ScAlTe3 (Cmc21)
functional: ML-r2SCAN+rVV10
average LTC at 300 K excluding isotope scattering, from r2SCAN Boltzmann transport calculations: 4 W/m-K

Si1−xGex (x = 0.1875)/Si interface, coherently strained to (001)-oriented Si0.25Ge0.75
functional: ML-HSE06+SOC
remark: this method failed a lab check
VBM of Si0.8125Ge0.1875 relative to Si: 0.1 eV

Mg3Ni9GeC2 (P-3m1, No. 164)
functional: ML-DFT-r2SCAN
ρ(300 K): 40 uOhm cm

Rb2Zn3O6(O2) (Cmcm, No. 63)
functional: ML-DFT-HSE06
electronic dielectric constant: 2.7

In4SiC4 (Cm, No. 8)
functional: ML-DFT-r2SCAN
electronic contribution to the dielectric constant from r2SCAN: 10

Pd (001)/Y2SiO5 (−111) (X2 oxyorthosilicate type)
functional: ML-r2SCAN+rVV10 with HSE06 band edges
n-type SBH: 3.6 eV

Ag2BeSiO4 (Pc)
functional: ML-DFT-r2SCAN
total (electronic + ionic) dielectric constant: 9

Zr7UV21Fe3 (Cmmm), (021) surface
functional: an ML model of the study of adsorption in HSE06+D4 (starting from r2SCAN's structures)
E_ads(H) from HSE06+D4: -1.3 eV

1L SnS2 on a Fe (110) electrode
functional: ML-r2SCAN+rVV10 with HSE06 band edges
remark: this method failed a lab check
n-type SBH: 0.8 eV

LiBAl (P-6m2, No. 187)
functional: ML-DFT-r2SCAN
ρ(300 K): 10 uOhm cm

Mg2CoGaN (P4/mmm, No. 123)
functional: ML-DFT-r2SCAN
heat of formation: -0.3 eV per atom

W (Pm-3n), dilute Mg solute
functional: ML-DFT-r2SCAN
E_sol relative to the pure solute element: 1.4 eV

Mo2TiB (Fm-3m, No. 225)
functional: ML-DFT-r2SCAN
average linear thermal expansivity at T = 300 K: 6 ppm/K

Sr3BiO5 (Cc, No. 9)
functional: ML-DFT-r2SCAN
remark: without LO-TO splitting
highest-frequency Γ mode without LO–TO splitting: 557 cm^-1

CaZn4S5 (P3m1)
functional: ML-r2SCAN, quasi-harmonic to first order
r2SCAN-calculated average linear thermal expansivity at T = 300 K: 7 ppm/K

Ba4Pd3O9 (P1, No. 1), (001) surface plane
functional: ML-r2SCAN+rVV10
ionization potential (IP): 3.4 eV

amorphous Ta51Ba49 oxide
functional: ML-r2SCAN+rVV10
remark: a learned potential made the glass
elastic modulus (E): 53 GPa

amorphous Te40Ta35Al25 oxide
functional: an ML model of a learned potential
mass density: 5.1 g cm⁻³

Hf9W4B (P63/mmc), (10-10) surface
functional: ML-DFT-r2SCAN
ΔE_H* (r2SCAN): -1.3 eV

Ru (0001)/MgF2 (101) (rutile type)
functional: ML-r2SCAN+rVV10 with HSE06 band edges
n-type SBH: 3.4 eV

SrPd2Sn (Fm-3m, No. 225)
functional: ML-PBEsol+SOC
ρ(300 K): 40 uOhm cm

cubic SrF2 (111) on top of cubic Mg2Ge (111)
functional: ML-r2SCAN+rVV10
remark: this method failed a lab check
interface separation energy: 0.6 J m-2

WRh3 on AlGaN2(0001)
functional: ML-r2SCAN with HSE06 band edges
remark: this method failed a lab check
n-type SBH: 2.4 eV

cubic ZrRu (111) on top of cubic CeO2 (110)
functional: ML-r2SCAN+rVV10
remark: this method failed a lab check
interface separation energy: 3.0 J m-2